# Surrogate-model predictions for known or invented materials (not first-principles results)

According to ML-r2SCAN meta-GGA, Ta4AlSi in P4/mcc has a Debye temperature (Θ_D) of 398 K. At the ML-r2SCAN meta-GGA level, MgVPt6 in P4/mmm shows a spin polarisation of the current of 0 %. According to ML-r²SCAN+U, ZnFe2(PO4)2(OH) in Pbam has an estimated direct band gap of 1.38 eV. According to ML-r²SCAN with HSE06 band edges, Ge on P's site in AlSiP3 in Pnma (remark: further charges may be stable) has a (0/-) acceptor level below the conduction band of 0.70 eV. At the ML-HSE06 hybrid DFT level, Rb2ZnPb in Cmcm shows a refractive index (RI) of 3.18. At the ML-r2SCAN meta-GGA level, SnMn6P2H18Cl4 in P21/c shows a density of 2.75 g/cm³. At the ML-r²SCAN+SOC level, Cs5PaSe5 in C2/m shows a coefficient α of the SOC-induced valence-band spin splitting of 0.0000 eV Å. At the ML-r2SCAN meta-GGA level, Ca4MnTa3N8 in P63mc shows a minimum unscreened ħω_p over polarizations of 1.29 eV.